Output of a DFT surrogate for possibly hypothetical materials (not simulated directly).

CaZr0.75Ti0.25O3/Sr0.5Pb0.5ZrO3 on GdScO3(001); an ML model of a dielectric-dependent hybrid + SOC (remark: this method failed a lab check); electron barrier from the first layer into the second: 0.34 eV
β-Ga2O3/β-Al0.75In0.5Ga0.75O3, strained to β-Al1.25In0.5Ga0.25O3 (010); an ML model of a dielectric-dependent hybrid + SOC (remark: this method failed a lab check); electron barrier from the first layer into the second: -0.01 eV
YGa0.75Sc0.25O3/LaAl0.75Ga0.25O3 on YGa0.75Sc0.25O3(001); an ML model of a dielectric-dependent hybrid + SOC (remark: this method failed a lab check); electron barrier from the first layer into the second: -0.69 eV
SrTiO3/La0.5Y0.5Sc0.5Lu0.5O3, strained to NdScO3 (001); an ML model of a dielectric-dependent hybrid + SOC (remark: this method failed a lab check); electron barrier from the first layer into the second: 3.07 eV